Rough figures, taken from calculations and perturbed at random

rutile SnO2 in P42/mnm, Nb_Sn-V_Sn complex / approximate HSE06 (remark: Nb_Sn–v_Sn can rearrange into a lower defect) / ε(-2/-3) − E_V 2.18 eV
monoclinic ZrO2, Ca on Zr's site next to Y on Zr's site / approximate HSE06 (remark: the host may rearrange around Ca_Zr–Y_Zr(-1)) / location of ε(-1/-3) above the valence band edge 1.44 eV
InGaZnO4 in P2/m, Li on Zn's site next to a vacancy of O, an ordered alloy / approximate HSE06 / binding energy (positive if they attract) (Li_Zn(-1) + v_O(0) → Li_Zn–v_O(-1)) 0.31 eV
SiO2, Pt_int^0, α-quartz / approximate r2SCAN / migration barrier (along [0 0 1]) 0.4 eV